Approximate values: calculated results with some random noise added.

Here the (+/0) thermodynamic transition level above the valence band edge for the Al_La-Oᵢ complex in hexagonal lanthana is given by approximate DFT (r2SCAN) as about 0.52 eV.
Our approximate hybrid DFT (HSE06) estimate of the (−/2−) thermodynamic transition level above the valence band edge for the Zn_Ga-Zn_Ga complex in GaP (gallium phosphide) is 0.78 eV.
Modelling interstitial H next to interstitial O in HfO2 (Pca21) with approximate PBE0, one finds that the (2+/+) thermodynamic transition level above the valence band edge is about 0.76 eV.
For a system consisting of the B_Ga-Fe_Ga complex in GaN (gallium nitride), the approximate DFT (r2SCAN) acceptor ionization energy (0/−) is 2.1 eV.
As for the F_O-Mg_Al complex in rhombohedral perovskite LAO, the (2+/+) thermodynamic transition level above the valence band edge with approximate hybrid DFT (HSE06) comes out at about 0.1 eV.
Method: approximate PBE0; property: (+/0) thermodynamic transition level above the valence band edge; structure: the Ga_Si-S_O complex in α-quartz silica (P3₂21, No. 154); value: 2.8 eV.
In the case of the La_Hf-Ta_Hf complex in monoclinic ordered Hf₀.₅Zr₀.₅O₂ (Pc, No. 7, alloy with ordered site occupancy) (remark: some electrons of La_Hf–Ta_Hf(-3) may be the host's own), the (2−/3−) thermodynamic transition level above the valence band edge from approximate PBE0 is about 5.5 eV.
The entry for the C_Si-F_O complex in low quartz (silica) records the approximate hybrid DFT (HSE06) (+/0) thermodynamic transition level above the valence band edge as about 4.92 eV.
In the approximate DFT (r2SCAN) description of the Hf_Al-Ti_Al complex in AlN (aluminum nitride), the acceptor ionization energy (0/−) is about 4.4 eV.
Result for the La_Ca-Y_Ca complex in alpha-calcium fluoride (remark: the host may rearrange around La_Ca–Y_Ca(-1); the host may rearrange around La_Ca–Y_Ca(-2); at or just beyond a band edge in HSE06), approximate hybrid DFT (HSE06) level, (−/2−) thermodynamic transition level above the valence band edge: about 9.64 eV.
For the acceptor ionization energy (0/−) for the Mg_Hf-Sc_Hf complex in ferroelectric orthorhombic hafnia, the approximate DFT (r2SCAN) value is about 0.00 eV.
Q: What is the approximate DFT (r2SCAN) acceptor ionization energy (0/−) for the Zr_Al defect in corundum (aluminum oxide)? A: about 6.6 eV.
The approximate hybrid DFT (HSE06) prediction for the (0/2−) thermodynamic transition level above the valence band edge of the La_Hf-N_O complex in monoclinic ordered Hf₀.₅Zr₀.₅O₂ (Pc, No. 7, alloy with ordered site occupancy) is about 2.1 eV.
The value we adopt for the approximate hybrid DFT (HSE06) (−/3−) thermodynamic transition level above the valence band edge of Ca on Zr's site next to N on O's site in monoclinic ZrO2 (P21/c) (remark: Ca_Zr–N_O(-1) has rearranged away from the named sites; the host may rearrange around Ca_Zr–N_O(-1)) is 2.22 eV.
For Ag on Zn's site next to a vacancy of Zn in wurtzite ZnO (P63mc), the approximate hybrid DFT (HSE06) acceptor ionization energy (0/−) is 0.60 eV.
In the case of the N_O defect in sinoite (disilicon dinitride oxide), the (+/0) thermodynamic transition level above the valence band edge from approximate DFT (r2SCAN) is 0.62 eV.
Note on the N_O-v_O complex in monoclinic InGaZnO₄ (IGZO) (P2/m, No. 10, alloy with ordered site occupancy): (2+/+) thermodynamic transition level above the valence band edge with approximate hybrid DFT (HSE06) is 1.3 eV.
What does approximate PBE0 give for the (+/0) thermodynamic transition level above the valence band edge of the Y_Al-Zr_Al complex in AlN (aluminum nitride)? 4.9 eV.
